{"compound": "CaScS2F", "space_group": "P4/nmm", "method": "ML-DFT-HSE06", "predicted band gap [eV]": 0.9}